Predictions of a model fitted to DFT for materials that may not exist

Within ML-DFT-HSE06, orthorhombic GeRhTa in Pnma, no. 62 is found to have an estimated band gap of 0.00 eV.
Within ML-DFT-HSE06, tetragonal AsTe2Zn3 in P4/mbm, no. 127 is found to have an estimated band gap of 0.00 eV.
Within ML-DFT-HSE06, orthorhombic AgCrHfSe4 in Imma, no. 74 is found to have an estimated band gap of 1.12 eV.
monoclinic Br3CdLi in C2/m, no. 12 was studied in ML-DFT-HSE06, where its estimated band gap equals 4.25 eV.